Estimated by a model fitted to DFT

compound & theory & interface separation energy [J/m^2] \\
\hline
Bi (0001) with a TbMg (100) overlayer & ML-predicted r2SCAN+rVV10 & 1.8 \\